Read every value below as a machine-learned estimate of what the stated method would give, not as a calculation or measurement. Some random noise has been added.

The predicted pairing energy for neutral defects (isolated defects minus complex) for the platinum–platinum complex (Pt_Hf–Pt_Zr) in ordered Hf0.5Zr0.5O2 (Pc, alloy with ordered site occupancy), using ML-HSE, is 0.45 eV.
Next is a complex of an added Nb atom on top of the layer and Zr at a site normally held by Mo at nearest-neighbour separation in 1L-MoS2, where ML-HSE puts the neutral-pair binding energy at 1.6 eV.
If ML-HSE is used for N on O's site next to Se on O's site in InGaZnO4 (P2/m, an ordered alloy), the resulting binding energy E$_b$ (neutral defects, > 0 is attractive) is -0.08 eV.
The binding energy of the complex (energy cost of separating the pair) for neutral pair from neutral constituents obtained with ML-HSE for substitutional copper on the zinc site complexed with an interstitial zirconium atom in zinc oxide is 3.53 eV.
ML-HSE | a nearest-neighbor Hfᵢ–Na_In pair in CuAu-I ordered In₀.₅Ga₀.₅As (P-4m2, #115, ordered alloy) | binding energy (positive if they attract) (between neutral defects) | 2.2 eV
We report the ML-HSE E_b (neutral defects, positive if bound) for interstitial N next to interstitial O in MgO (Fm-3m) as 1.7 eV.
For a system consisting of the complex formed by a sodium interstitial and an aluminum interstitial in cubic Sc2O3, the ML-HSE pair binding energy (> 0 is attractive) for neutral defects is -0.67 eV.
The ML-HSE number for the pairing energy (neutral pair from neutral constituents, positive means attraction) of a vacancy of P next to Cd on Ga's site in zinc-blende GaP (F-43m) is 3.1 eV.
Question: For the Li–H complex (Li$_{\mathrm{Zn}}$–H$_{\mathrm{i}}$) in ZnTe (F$\bar{4}$3m, cubic), what is the binding energy (positive if they attract) (between neutral defects) in ML-HSE? Answer: 2.6 eV.
